Estimates, from a fitted model

Columns: ML-estimated volume modulus [GPa]; ML-estimated mean atomic volume [Å^3]; ML-estimated linear thermal expansion coefficient [10⁻⁶ K⁻¹]; ML-estimated formation enthalpy [eV/atom]
Ti3GaC2 | 175 12.53 9.0 -0.9
K2NdCl5 | 22.2 28.0 32.7 -2.5
Te2B9O22 | 35.8 11.94 16.8 -2.1
KSc(SiO3)2 | 91 12.70 8.4 -3.3
Na5TbSe4 | 31.7 25.5 25.7 -1.5
V0.9Mo0.1 | 175 13.99 8.7 -0.05
ErHg2Cl7 | 17.2 28.1 28.3 -1.5
CdCr2Te4 | 59 27.4 8.4 -0.45
ErCu2Ge2 | 104 16.52 14.3 -0.51
FeBrO | 32.6 18.41 16.2 -1.3
Na3Sb2F9 | 27.4 15.08 28.3 -2.7
TaCrAs | 182 14.90 10.2 -0.39
Mo3Ni2C0.3N0.7 | 343 12.10 8.1 -0.20
Zr0.92Te0.98O0.02 [No. 187] | 99 23.6 10.1 -1.1
Re0.096Au0.904 | 163 16.78 13.9 0.15
Fe2Sb3P | 102 18.23 11.5 -0.18
ZrCr6S3O26 | 28.6 14.20 14.9 -1.8